Learned estimates of DFT results for real and hypothetical materials (not first-principles results).

AlSb [P-421m, #113] by ML-r²SCAN and r²SCAN+rVV10 -> clamped-ion dielectric permittivity ε(∞) 10.1
BaSbInWO6 [Pnnm] by ML-r²SCAN -> ε∞ (r2SCAN) 4.95